Neither calculated nor measured, every value below is a machine-learned model's estimate of what the named method would find. Some random noise has been added.

Question: For the Mo–Mn complex (Mo$_\text{Ge}$–Mn$_\text{i}$) in Ge (germanium), what is the E$_{bind}$ (positive means attraction) for neutral defects in estimated HSE06? Answer: 2.3 eV.
The estimated HSE06 data give the binding energy for neutral defects (positive means attraction) for Mo_Ge-F_i in diamond-cubic Ge (Fd-3m) as 1.7 eV.
For an interface holding S at 0.89 monolayer coverage between Pd(001) and PdCoO2(01-12) (remark: this method has passed no lab check, and failed one on pairs that react), the estimated r2SCAN+rVV10 separation energy per unit area (after relaxation, impurity kept on the side that minimizes the energy) is 1.1 J/m^2.
In the estimated HSE06 description of the (Pt$_{Ge}$ + Ag$_{i}$) complex in zinc-blende Si$_{0.5}$Ge$_{0.5}$ (F$\bar{4}$3m, modeled as an ordered alloy), the binding energy (positive if they attract) (between neutral defects) is 1.32 eV.
If estimated r2SCAN is used for In(101) on LiF(001) with H at an areal density of 12.7 nm^-2 trapped beneath the film (remark: not checked against measurements), the resulting relaxed film-substrate work of separation is 0.04 J/m^2.
With exchange and correlation described by estimated r2SCAN+rVV10, the work of adhesion (energy per area to part the interface into relaxed surfaces, leaving the impurity where the energy is lower) for the Cr(110)-on-tungsten carbide-structured TaN(10-10) interface carrying 10.5 O atoms per square nanometre (remark: this method has passed no lab check, and failed one on pairs that react) is about 0.58 J/m^2.
If you need the pair binding energy (neutral defects, positive means attraction) for a complex of a beryllium-for-zinc substitution and interstitial sodium in zinc telluride (ZnTe), estimated HSE06 gives about 0.93 eV.
Going by estimated HSE06, the E_b (isolated defects minus complex) for neutral defects for the (Nb_Ge–Ti_i) defect complex in tetragonal GeO2 should be -0.3 eV.
With the estimated r2SCAN functional, the segregation energy (dopant energy at the best interface site minus that inside the semiconductor) for one Ge atom in place of a host Si atom at the interface that Si(100) forms with Sn0.6Zn0.4O1.6 (remark: an idealized interface; a learned potential made the glass) works out to 0.3 eV.
